{"formula": "P31c Si3N4(10-10) on Ibam SiS2(010)", "xc": "ML-r2SCAN+rVV10 with HSE06 band edges", "band offset VBM(Si3N4) − VBM(SiS2) [eV]": 0.8}
{"formula": "(001)-oriented monoclinic Ca3Mg3Ni4H18 surface", "sg": "#6", "xc": "ML-r2SCAN+D4", "E_vac − E_F [eV]": 3.2}
{"formula": "monoclinic TiGe6NbMoF24", "sg": "#15", "xc": "ML-DFT-HSE06", "predicted bandgap energy [eV]": 2.8}
{"formula": "monoclinic Li3Ce2MnS6", "sg": "#12", "xc": "ML-DFT-HSE06", "predicted bandgap energy [eV]": 0.0}
{"formula": "P4/nmm lanthanum oxybromide (001)/Pnma sodium pentasulfide (011) heterointerface", "xc": "ML-r2SCAN+rVV10 with HSE06 band edges", "band offset VBM(LaOBr) − VBM(Na2S5) [eV]": -2.3}
{"formula": "rhombohedral CsRbNaCeF6", "sg": "#167", "xc": "ML-r2SCAN+U and HSE06", "electronic dielectric constant": 2.0}
{"formula": "tetragonal Li2ZnSnSe4", "sg": "#82", "xc": "ML-G0W0 with spin-orbit coupling", "predicted bandgap energy [eV]": 3.0}
{"formula": "trigonal MgAl2Te4", "sg": "#164", "xc": "ML-DFT-HSE06", "predicted bandgap energy [eV]": 1.4}
{"formula": "a-SiO2/a-HfO2 interface with Ti–Te oxide interlayer (cation ratio 75:25)", "xc": "ML-DFT-r2SCAN", "remark": "a learned potential made the glass; this method failed a lab check; the HfO2 is largely crystalline", "change in threshold voltage [V]": -0.37}
{"formula": "amorphous Si0.82La0.18O1.486N0.283", "xc": "an ML model of a learned potential", "density ρ [g/cm^3]": 3.2}
{"formula": "spinel TiGe2N4", "xc": "ML-DFT-HSE06", "predicted bandgap energy [eV]": 3.2}
{"formula": "monoclinic Sr2YAgSe4", "sg": "#10", "xc": "ML-DFT-r2SCAN", "optical dielectric constant calculated with r2SCAN": 6.1}
{"formula": "amorphous Ni66La23Hf11", "xc": "ML-DFT-r2SCAN", "remark": "a learned potential made the glass", "formation energy per atom [eV atom⁻¹]": -0.3}
{"formula": "cadmium(0001) on a C49-type titanium disilicide (111) substrate", "xc": "ML-r2SCAN+rVV10", "remark": "this method failed a lab check", "separation work [J m⁻²]": 1.1}
{"formula": "Cu3Au(111) on a pentatungsten trisilicide (101) substrate", "xc": "ML-r2SCAN+rVV10", "remark": "this method failed a lab check", "separation work [J m⁻²]": 3.3}
{"formula": "Na2LaAcO2N2H2", "sg": "P-3m1", "xc": "ML-DFT-r2SCAN", "predicted bandgap energy [eV]": 2.4}
{"formula": "4H-SiC(0001)–YGe interface", "xc": "ML-r2SCAN with HSE06 band edges", "remark": "this method failed a lab check", "Schottky barrier Φ_n [eV]": 1.1}
{"formula": "triclinic CuHgCdSnGaTe5", "sg": "#1", "xc": "ML-DFT-HSE06", "predicted bandgap energy [eV]": 0.9}
{"formula": "orthorhombic AuAs3", "sg": "#25", "xc": "ML-DFT-r2SCAN", "intraband plasma frequency [eV]": 7.3}
{"formula": "(110)-oriented cubic Fr2O surface", "sg": "#225", "xc": "ML-r2SCAN+rVV10", "ionization energy [eV]": 1.9}
{"formula": "rhombohedral AgRhS2", "sg": "#166", "xc": "ML-DFT-HSE06", "electronic dielectric constant": 10}
{"formula": "(201)-oriented monoclinic Na2Mg2US6 surface", "sg": "#12", "case": "from the bulk band edges", "xc": "ML-DFT-HSE06", "ionization energy [eV]": 6.3}
{"formula": "In0.1875Ga0.8125As0.9375Sb0.0625/Hg0.4375Mg0.5625S on InAs(001)", "xc": "ML-HSE06 with spin–orbit coupling", "remark": "this method failed a lab check", "band offset CBM(Hg0.4375Mg0.5625S) − CBM(In0.1875Ga0.8125As0.9375Sb0.0625) [eV]": 0.2}
{"formula": "Ta2Se contact to ML zirconium diselenide", "xc": "ML-r2SCAN+rVV10 with HSE06 band edges", "remark": "this method failed a lab check", "Schottky barrier Φ_n [eV]": 0.2}